Estimated by a model fitted to DFT

## silica (SiO2) (space group P3_221), diffusion of interstitial bromine, α-quartz, +3 charge state
ML-predicted r²SCAN results
migration barrier: 0.68 eV

## Cu2O (space group Pn-3m), As migration by the interstitial mechanism, cuprite, charge +1
estimated r²SCAN results
migration barrier: 0.72 eV

## C (space group Fd-3m), Ru migration by the vacancy mechanism, diamond-cubic, on C's site, paired with a vacancy of C, charge -2
ML-HSE results
migration barrier: 8.07 eV

## silicon carbide (SiC) (space group P6_3mc), diffusion of interstitial nitrogen, 4H, +3 charge state
ML-predicted r²SCAN results
migration barrier: 1.59 eV

## Al2O3 (space group R-3c), N migration by the interstitial mechanism, corundum, charge +1
ML-predicted HSE results
migration barrier: 2.94 eV

## zinc sulfide (ZnS) (space group F-43m), diffusion of interstitial niobium, zinc-blende, +1 charge state
surrogate HSE results
migration barrier: 1.21 eV

## ZnSe (space group F-43m), Re migration by the interstitial mechanism, zinc-blende, charge 0
ML-r²SCAN results
migration barrier: 0.97 eV

## hafnium silicate (HfSiO4) (space group I4_1/amd), diffusion of interstitial tantalum, zircon-type, +4 charge state
estimated r²SCAN results
migration barrier: 0.85 eV

## tin dioxide (SnO2) (space group P4_2/mnm), diffusion of interstitial palladium, rutile, +1 charge state
estimated HSE results
migration barrier: 0.33 eV

## In2O3 (space group Ia-3), Br migration by the interstitial mechanism, bixbyite, charge +3
ML-r²SCAN results
migration barrier: 1.46 eV